Rough figures, taken from calculations and perturbed at random

[approximate HSE06] monoclinic HfO2 (space group P2_1/c, #14), aluminum substitutional on hafnium complexed with a copper interstitial defect: transition level above valence band (+2/+1) = 0.73 eV